Predictions of a model fitted to DFT (not first-principles results):

ML-HSE06 gives C10H13HoCl2O2 (space group P-1) (remark: 4f levels left out) a predicted band-gap energy of 4.94 eV.